Estimated by a model fitted to DFT

Ta(110) on Re-terminated ReB2(0001) (rhenium diboride structure) was studied in ML-estimated r2SCAN+rVV10 (remark: this method has passed no lab check, and failed one on pairs that react), where its work of separation equals 5.9 J/m². TiSi2(111) (Fddd) with a RhSi(100) overlayer was studied in ML-estimated r2SCAN+rVV10, where its work of separation equals 2.52 J/m². Cu(111) on Mg-terminated MgB2(0001) (aluminium diboride structure) was studied in ML-estimated r2SCAN+rVV10 (remark: this method has passed no lab check, and failed one on pairs that react), where its work of separation equals 2.82 J/m². Within ML-estimated r2SCAN+rVV10, Tl2PtCl6(110) with a Cu(110) overlayer (remark: this method failed a lab check: work of separation) is found to have a work of separation of 1.37 J/m². HfC(100) with a HfSi2(010) overlayer was studied in ML-estimated r2SCAN+rVV10, where its work of separation equals 2.44 J/m². Within ML-estimated r2SCAN+rVV10, Bi4Te3(10-14) with a VTc(110) overlayer (remark: this method failed a lab check: work of separation) is found to have a work of separation of 2.6 J/m². TaSb2(001) with a β-W(100) overlayer was studied in ML-estimated r2SCAN+rVV10, where its work of separation equals 4.34 J/m². CaS(100) with a NbSi2(10-10) overlayer was studied in ML-estimated r2SCAN+rVV10 (remark: this method failed a lab check: work of separation), where its work of separation equals 1.22 J/m². Im-3m Mo(111) on P63/mmc Ru(0001) was studied in ML-estimated r2SCAN+rVV10, where its work of separation equals 4.94 J/m². Within ML-estimated r2SCAN+rVV10, In(101) on LaPO4(010) (monazite structure) (remark: this method failed a lab check: a work of adhesion's change between two substrates) is found to have a work of separation of 0.39 J/m². Within ML-estimated r2SCAN+rVV10, TmMg(110) with a NbC(100) overlayer is found to have a work of separation of 2.68 J/m². Within ML-estimated r2SCAN+rVV10, I41/amd Mo2N(001) on P212121 BeO2H2(011) (remark: this method failed a lab check: work of separation) is found to have a work of separation of 0.95 J/m². Within ML-estimated r2SCAN+rVV10, Rh(111) on Ta2O5(110) (B-type pentoxide structure) (remark: this method failed a lab check: a work of adhesion's change between two substrates) is found to have a work of separation of 1.4 J/m². Within ML-estimated r2SCAN+rVV10, CuZn(110) on SiO2(001) (α-cristobalite structure) (remark: this method failed a lab check: a work of adhesion's change between two substrates) is found to have a work of separation of 1.51 J/m². ZrSiO4(110) with a ScSi(111) overlayer was studied in ML-estimated r2SCAN+rVV10 (remark: this method failed a lab check: work of separation), where its work of separation equals 1.1 J/m². PrB6(111) with a V6C5(0001) overlayer was studied in ML-estimated r2SCAN+rVV10, where its work of separation equals 3.27 J/m². Within ML-estimated r2SCAN+rVV10, AlTi4N3(0001) with an AlB2-type YSi2(11-20) overlayer is found to have a work of separation of 3.33 J/m². Within ML-estimated r2SCAN+rVV10, MgTiO3(01-12) with a LiCoO2(0001) overlayer is found to have a work of separation of 1.19 J/m². SrMoO4(001) with a ZrMo2(100) overlayer was studied in ML-estimated r2SCAN+rVV10 (remark: this method failed a lab check: work of separation), where its work of separation equals 2.47 J/m². Within ML-estimated r2SCAN+rVV10, Ce(111) on LaPO4(010) (monazite structure) (remark: this method failed a lab check: a work of adhesion's change between two substrates) is found to have a work of separation of 0.99 J/m². Pbam Ti9Se2(100) on Fm-3m TaC(100) was studied in ML-estimated r2SCAN+rVV10, where its work of separation equals 3.68 J/m². Fm-3m YSe(100) on P-3m1 HfTe2(0001) was studied in ML-estimated r2SCAN+rVV10, where its work of separation equals 0.76 J/m². Within ML-estimated r2SCAN+rVV10, Ta(110) with a Nb4O5(100) overlayer is found to have a work of separation of 4.26 J/m². Within ML-estimated r2SCAN+rVV10, BaMg2Bi2(10-11) with a Ba2TiO4(001) overlayer is found to have a work of separation of 0.93 J/m².